Surrogate-model predictions

- HfO2, +1 state of vacancy-mediated P_O (V_O partner), polar orthorhombic: ML-HSE06 migration energy 1.74 eV
- SiC [F-43m], vacancy-mediated Zr diffusion, 3C, on Si's site, paired with a vacancy of Si, charge 0: estimated r2SCAN kinetic barrier to long-range diffusion 5.19 eV
- ZnS, Ti(i)^+1, zinc-blende: ML-estimated r2SCAN migration enthalpy 1.3 eV
- ZrO2 [P42/nmc], -6 state of vacancy-assisted Mg on Zr sites (with V_Zr), tetragonal: ML-predicted HSE06 migration barrier 2.65 eV
- Pt, Co_Pt–V_Pt pair, fcc: ML-estimated r2SCAN activation energy for migration 1.34 eV
- La2O3 [P-3m1], Lu_La + V_La complex in the -3 charge state, hexagonal: estimated r2SCAN migration barrier 1.9 eV
- AlAs, -1 state of Sb_i, zinc-blende: estimated HSE06 migration energy 0.99 eV
- rock-salt MgO, Ge in interstitial configuration in charge state +4: estimated r2SCAN kinetic barrier to long-range diffusion 2.63 eV
- zinc-blende GaP, 0 state of Sn interstitial: surrogate r2SCAN migration enthalpy 0.88 eV
- zinc-blende CdTe, Cu interstitial carrying total charge 0: ML-HSE06 migration barrier 0.39 eV
- Si2N2O, +4 state of Hf_i, orthorhombic: surrogate r2SCAN migration energy 1.49 eV
- Ga2O3 [C2/m], interstitial Hf atoms in the +2 charge state, β-phase: ML-estimated r2SCAN kinetic barrier to long-range diffusion 1.83 eV
- TaN, Br_Ta–V_Ta complex, WC-type: estimated r2SCAN migration enthalpy 3.54 eV
- Sc2O3 [Ia-3], migration of interstitial Br, bixbyite, charge +1: ML-predicted r2SCAN migration enthalpy 1.54 eV
- GaN [P63mc], P migration by the interstitial mechanism, wurtzite, charge +1: estimated r2SCAN migration enthalpy 1.12 eV
- SiO2 [P3221], +3 state of the P interstitial, α-quartz: estimated r2SCAN migration barrier 1.18 eV